# Output of a DFT surrogate (not simulated directly)

Calculations on Bi4PtRh(100) (P21/c, no. 14) with an ML model of the study of adsorption in HSE06 (starting from r2SCAN+rVV10's structures) yield a HSE06-calculated hydrogen adsorption energy ΔE_H of -0.08 eV.